{"formula": "hexagonal Co(0001) on a cubic Cu15Si4(110) substrate", "xc": "ML-r2SCAN+rVV10", "remark": "this method failed a lab check", "work of separation W_sep [J/m²]": 3.52}
{"formula": "orthorhombic La4O4Se3(100) on an orthorhombic AlInN2(100) [wurtzite (11-20)] substrate", "xc": "ML-r2SCAN+rVV10", "remark": "this method failed a lab check", "work of separation W_sep [J/m²]": 1.34}
{"formula": "tetragonal La2O2Te(102) on a cubic RuTe2(100) substrate", "xc": "ML-r2SCAN+rVV10", "remark": "this method failed a lab check", "work of separation W_sep [J/m²]": 0.59}
{"formula": "trigonal BaMg2Sb2(0001) on a cubic BaSnO3(110) substrate", "xc": "ML-r2SCAN+rVV10", "remark": "this method failed a lab check", "work of separation W_sep [J/m²]": 1.29}
{"formula": "orthorhombic NiGe(011) on a trigonal SrMg2As2(10-11) substrate", "xc": "ML-r2SCAN+rVV10", "remark": "this method failed a lab check", "work of separation W_sep [J/m²]": 0.99}
{"formula": "tetragonal NbIr(101) on a trigonal BaMg2Sb2(0001) substrate", "xc": "ML-r2SCAN+rVV10", "remark": "this method failed a lab check", "work of separation W_sep [J/m²]": 1.99}
{"formula": "hexagonal MoP(10-10) on a hexagonal YCu5(0001) substrate", "xc": "ML-r2SCAN+rVV10", "remark": "this method failed a lab check", "work of separation W_sep [J/m²]": 3.34}
{"formula": "tetragonal Mo5Ge3(101) on a monoclinic As2Se3(010) substrate", "xc": "ML-r2SCAN+rVV10", "remark": "this method failed a lab check", "work of separation W_sep [J/m²]": 1.94}
{"formula": "orthorhombic GdGaO3(100) on a tetragonal CuAlS2(101) substrate", "xc": "ML-r2SCAN+rVV10", "remark": "this method failed a lab check", "work of separation W_sep [J/m²]": 1.45}
{"formula": "P-4m2 InGaP2(100) [zincblende (110)] on R-3m Sr3V2O8(0001)", "xc": "ML-r2SCAN+rVV10", "remark": "this method failed a lab check", "work of separation W_sep [J/m²]": 0.56}
{"formula": "Fm-3m Al(110) on I-42d CuInTe2(110)", "xc": "ML-r2SCAN+rVV10", "remark": "this method failed a lab check", "work of separation W_sep [J/m²]": 0.91}
{"formula": "orthorhombic Zr3AlN(001) on a cubic InAs(110) substrate", "xc": "ML-r2SCAN+rVV10", "remark": "this method failed a lab check", "work of separation W_sep [J/m²]": 2.04}
{"formula": "cubic Ge(111) on a rhombohedral AlF3(11-20) substrate", "xc": "ML-r2SCAN+rVV10", "remark": "this method failed a lab check", "work of separation W_sep [J/m²]": 0.49}
{"formula": "orthorhombic ZnSiN2(100) on a tetragonal TiAl3(112) substrate", "xc": "ML-r2SCAN+rVV10", "remark": "this method failed a lab check", "work of separation W_sep [J/m²]": 2.87}
{"formula": "trigonal Ti3O(10-11) on a monoclinic Ba3As14(001) substrate", "xc": "ML-r2SCAN+rVV10", "remark": "this method failed a lab check", "work of separation W_sep [J/m²]": 3.39}
{"formula": "P63/mmc Ti2AlC(0001) on P4/nmm HfSiS(001)", "xc": "ML-r2SCAN+rVV10", "remark": "this method failed a lab check", "work of separation W_sep [J/m²]": 2.94}
{"formula": "cubic FeNi3(110) on a cubic Ni(100) substrate", "xc": "ML-r2SCAN+rVV10", "remark": "this method failed a lab check", "work of separation W_sep [J/m²]": 4.78}
{"formula": "P43212 Y2Ge2O7(001) on P-421m AgYTe2(101)", "xc": "ML-r2SCAN+rVV10", "remark": "this method failed a lab check", "work of separation W_sep [J/m²]": 0.98}
{"formula": "monoclinic TiS3(10-1) on an orthorhombic PtGe(001) substrate", "xc": "ML-r2SCAN+rVV10", "remark": "this method failed a lab check", "work of separation W_sep [J/m²]": 0.77}
{"formula": "tetragonal SrGa4(112) on a trigonal Sc2C(01-11) substrate, coincidence cell 3", "xc": "ML-r2SCAN+rVV10", "remark": "this method failed a lab check", "work of separation W_sep [J/m²]": 1.86}
{"formula": "P42/mnm TaO2(100) on I4/mmm Ca4Sb2O(001)", "xc": "ML-r2SCAN+rVV10", "remark": "this method failed a lab check", "work of separation W_sep [J/m²]": 0.87}
{"formula": "tetragonal NbAs(101) on a hexagonal SrIn2P2(0001) substrate", "xc": "ML-r2SCAN+rVV10", "remark": "this method failed a lab check", "work of separation W_sep [J/m²]": 2.02}
{"formula": "C2221 BaNb2O6(010) on P42/mnm MgF2(110)", "xc": "ML-r2SCAN+rVV10", "remark": "this method failed a lab check", "work of separation W_sep [J/m²]": 0.88}
{"formula": "cubic BaSnO3(110) on a cubic SrTiO3(110) substrate", "xc": "ML-r2SCAN+rVV10", "remark": "this method failed a lab check", "work of separation W_sep [J/m²]": 3.11}